compound	space group	theory	density of states at the Fermi energy [per eV per atom]
Ta2NiAl2	C2/c	ML-r2SCAN meta-GGA	0.65
Sc3In14Co3Ge12	P-6m2	ML-r2SCAN meta-GGA	0.343
La2Fe2C3 (lanthanum iron carbide)	C2/m	ML-r2SCAN meta-GGA	0.397
Y6BiLu2As3 (yttrium bismuth lutetium arsenide)	R3	ML-r2SCAN+rVV10	0.583